These calculated values have been blurred a little, so none is exact.

Checked the approximate r2SCAN+rVV10 with HSE06 band edges electron barrier from MoTeS into GeH for GeH on MoTeS (remark: unreliable, as it has next to no gap) and got about 1.02 eV.
For reference, the approximate r²SCAN energy to transfer the dopant from the Si0.75Ge0.25 interior to the interface for Cl as an interstitial at the interface of Si0.75Ge0.25 on Si(110) (1.19×10¹⁴ per cm²) (remark: the alloy is an ordered stand-in) is -0.04 eV.
Property: E_b (neutral defects, energy released on pairing); system: a defect pair of aluminum substituting for indium and nitrogen substituting for oxygen in bixbyite indium oxide; approximate HSE06 value: 0.1 eV.
Here the (0/−) acceptor level above the valence band for Al on Hf's site next to Si on Hf's site in monoclinic HfO2 (P21/c) is given by approximate PBE0 as about 1.7 eV.
We consider P for Si in the film (site 3, with 3 Y and 3 Si as neighbours) at a contact of amorphous Y0.33Si0.67 on Si, sample 4, for which the approximate r2SCAN (VASP, relaxed) segregation energy relative to the bulk is about -0.96 eV.
Our approximate r²SCAN estimate of the E_m (3D) for vacancy-assisted diffusion of substitutional molybdenum on iridium sites in iridium is 2.7 eV.
The short answer is that the approximate HSE06 E_b (neutral defects, energy released on pairing) for a defect pair of scandium substituting for hafnium and titanium substituting for hafnium in HZO (Pc, an ordered alloy) is 0.62 eV.
If approximate r²SCAN is used for a defect pair of titanium substituting for zirconium and a vacancy on the oxygen sublattice in monoclinic zirconia, the resulting E_b ((Ti_Zr-V_O)^{•} formed from Ti_Zr^{×} + V_O^{•}, energy released on pairing) is about 0.50 eV.
[approximate r²SCAN] The minimum energy found with respect to the nearest pair for charge +1 and defect–defect distance 4.9 Å for C on P's site next to P on In's site in zinc-blende InP (F-43m) is 0.37 eV.
As for Be on Ga's site next to F on N's site in wurtzite GaN (P63mc), the E_b ((Be_Ga-F_N)′ formed from Be_Ga′ + F_N^{×}, energy released on pairing) with approximate HSE06 comes out at about 0.7 eV.
Within the approximate r2SCAN+rVV10 approximation, the ideal work of separation (W_sep) for TcP3(100)/InSe(0001) (P-6m2) takes the value about 0.3 J/m².
The table lists the approximate r²SCAN ideal work of separation with unrelaxed surfaces for crystalline Cu on amorphous ZrO2 with 2 O/nm² between them (remark: a learned potential made the glass) as about 2.31 J/m².
Estimated (2+/0) transition level above the valence band for Cl on S's site next to interstitial H in 2H-MoS2 (P63/mmc) (approximate r²SCAN): 0.4 eV.
